Estimates for ideal, clean interfaces

ML-estimated r2SCAN+rVV10 run on rhombohedral MoS2(0001) covered by C40 NbGe2(0001) (remark: this method failed a lab check: work of separation) finished: work of separation = 0.73 J/m²
ML-estimated r2SCAN+rVV10 run on hexagonal Hf(10-10) covered by C40 TaGe2(10-11) finished: work of separation = 3.82 J/m²
ML-estimated r2SCAN+rVV10 run on I41/amd YSi2(001) on F-43m GaP(100) (remark: this method failed a lab check: work of separation) finished: work of separation = 2.36 J/m²
ML-estimated r2SCAN+rVV10 run on orthorhombic InS(010) covered by D03 Fe3Si(110) (remark: this method failed a lab check: work of separation) finished: work of separation = 2.37 J/m²
ML-estimated r2SCAN+rVV10 run on monoclinic Ni5Ge3(100) covered by B2 TbMg(110) finished: work of separation = 3.08 J/m²
ML-estimated r2SCAN+rVV10 run on orthorhombic BaCl2(001) covered by rhombohedral Sr2NI(11-20) finished: work of separation = 0.56 J/m²
ML-estimated r2SCAN+rVV10 run on bcc W(111) covered by C15 YRh2(111) finished: work of separation = 4.16 J/m²
ML-estimated r2SCAN+rVV10 run on tetragonal V5Si3(110) covered by cubic HfW2(110) finished: work of separation = 5.29 J/m²